Surrogate-model predictions

1. Xe(100) grown on Sc2Te3(001): ML-r2SCAN+rVV10 work of separation 0.17 J/m²